ML-r2SCAN gives the (001) facet of Sc3O2S in Immm an E_surf of 0.89 J/m2.
ML-r2SCAN gives the (103) surface of Ca3Co4 in Immm an E_surf of 0.83 J/m2.
ML-r2SCAN predicts that the (109) facet of ZrCo2Al5 in I4/mmm has an E_surf of 1.91 J/m2.
ML-r2SCAN+rVV10 predicts that the (001) facet of Sr4V3Si4Ir9W3 in P4mm has an E_surf of 0.62 J/m2.
ML-r2SCAN predicts that the (110) facet of HgMgS2 in I-42d has an E_surf of 0.46 J/m2.
ML-r2SCAN gives the (100) facet of BaGa2Sn in Pnma an E_surf of 0.61 J/m2.
ML-r2SCAN predicts that the (110) surface of YRh3C in Pm-3m has an E_surf of 2.04 J/m2.
ML-r2SCAN gives the (100) facet of linzhiite (iron disilicide) an E_surf of 2.01 J/m2.
ML-r2SCAN predicts that the (100) facet of Sr3Ti2GeO9 in Cmcm has an E_surf of 1.22 J/m2.
ML-r2SCAN predicts that the (116) facet of TaPdPt2 in I4/mmm has an E_surf of 2.34 J/m2.
ML-r2SCAN predicts that the (100) surface of Nd2ZnTiO6 in P21/c has an E_surf of 1.27 J/m2.
ML-r2SCAN gives the (113) facet of SrRuOsSi in P4/nmm an E_surf of 1.26 J/m2.
ML-r2SCAN+rVV10 gives the (111) surface of In8HI7 in Cmcm an E_surf of 0.21 J/m2.
ML-r2SCAN+U predicts that the (31-2) facet of Ti4ZnCd2NiO12 in C2/m has an E_surf of 1.01 J/m2.
ML-PBEsol predicts that the (01-12) facet of Pd2Be3B in R-3m has an E_surf of 1.74 J/m2.
ML-r2SCAN+rVV10 predicts that the (010) facet of PuSnTe2 in Pbam has an E_surf of 0.45 J/m2.
ML-r2SCAN predicts that the (11-26) facet of MoAl5 in R-3c has an E_surf of 1.57 J/m2.
ML-r2SCAN+rVV10 predicts that the (01-12) facet of Ca5Zr3Mo6Se17 in R-3c has an E_surf of 0.74 J/m2.
ML-r2SCAN predicts that the (010) surface of RbPdF5 in C2/c has an E_surf of 0.18 J/m2.
ML-r2SCAN gives the (0001) facet of Sc3SiN in P3m1 an E_surf of 1.40 J/m2.
ML-r2SCAN gives the (114) facet of TeV2O7 in I-4m2 an E_surf of 0.25 J/m2.
ML-r2SCAN predicts that the (131) facet of ZrTi8VIn2C7 in Cmcm has an E_surf of 2.12 J/m2.
ML-r2SCAN gives the (100) facet of BaY3Al10Pt4 in C2/m an E_surf of 1.22 J/m2.
ML-r2SCAN gives the (101) facet of BiMgO2Cl in P4mm an E_surf of 0.69 J/m2.
ML-r2SCAN predicts that the (001) facet of HoAuGe2 in Immm has an E_surf of 0.94 J/m2.
ML-r2SCAN predicts that the (10-14) surface of HfMoN2 in P63/mmc has an E_surf of 1.10 J/m2.
ML-r2SCAN predicts that the (01-1) facet of Mo12CrSn23 in P1 has an E_surf of 1.05 J/m2.
ML-r2SCAN gives the (211) surface of Sr2LiY4Si3Ge3 in I4/mcm an E_surf of 1.07 J/m2.
ML-r2SCAN+rVV10 predicts that the (100) facet of RbBaNp2O6 in Fm-3m has an E_surf of 0.93 J/m2.
ML-r2SCAN predicts that the (10-13) facet of LiZr2Rh3 in P-3m1 has an E_surf of 1.89 J/m2.
ML-r2SCAN predicts that the (041) facet of Sr3Zn2Sn3 in Cmcm has an E_surf of 0.60 J/m2.
ML-r2SCAN gives the (001) surface of ZrAs2 in P4/nmm an E_surf of 0.76 J/m2.